Machine-learning estimates, not calculations

Task: estimate the ML-r2SCAN+rVV10 result for a film of TaN(10-10) (P-62m) on tetragonal Hf5Te4(100).
Answer: work of separation 1.82 J m⁻²

Task: estimate the ML-r2SCAN+rVV10 result for Y(0001) on top of WC-terminated W2C(110) (ζ-Fe2N type) (remark: this method has passed no lab check, and failed one on pairs that react).
Answer: work of separation 4.05 J m⁻²